- Sr3Ca3MnTeO10 [#2]: ML-r2SCAN predicted Eg 2.18 eV
- melt-quenched amorphous Hf0.69La0.18Ba0.13O1.78: ML-r2SCAN+rVV10 (remark: a learned potential made the glass) volumetric mass density 8.08 g/cm3
- Cd2Ni8HgRuRh6 [#119]: ML-r2SCAN shear modulus 73 GPa
- Ge/amorphous Ga0.9Mg0.1O1.45 interface: ML-r2SCAN with hybrid band edges (remark: a learned potential made the glass; this method failed a lab check) electron injection barrier 0.47 eV
- melt-quenched amorphous Sb8Se19Si14Te59: ML-r2SCAN+rVV10 (remark: a learned potential made the glass) formation energy -0.04 eV atom⁻¹
- K2TiN2 [Ibam], (130) surface, from the bulk band edges: ML-HSE06 ionization potential (IP) 2.04 eV
- ScHfSi [I4/mmm], (112) surface: ML-r2SCAN energy of fluorine adsorption with the regularized-restored SCAN (r²SCAN) functional -2.96 eV
- melt-quenched amorphous Ge47S13Sb14Te26: ML-r2SCAN+rVV10 (remark: a learned potential made the glass) formation energy 0.04 eV atom⁻¹
- LaMg3Zn3Si2Ni4 [#63]: ML-r2SCAN predicted Eg 0.00 eV
- Ti4B2N [#166]: ML-r2SCAN formation energy per atom -1.05 eV atom⁻¹
- Ca5AuGa4 [#123]: ML-r2SCAN B0 43.9 GPa
- ZrCuGeAs(102) surface [#129]: ML-r2SCAN+rVV10 γ_surf 1.57 J/m2
- Rb2GeB4O9 [#4], O vacancy, in the growth limit that most favours this defect: ML-r2SCAN with HSE06 band edges (remark: further charges may be stable) energy of defect formation with the Fermi level at the gap centre 1.79 eV
- Sc4TiCu2Ni4Pt11 [#160]: ML-r2SCAN ħω_p 3.04 eV
- Ba2Cr3PtSb4 [#115]: ML-r2SCAN ħω_p 2.74 eV
- KNbO(As2O7) [P4/mmm]: ML-r2SCAN hole effective mass 3.9 m_e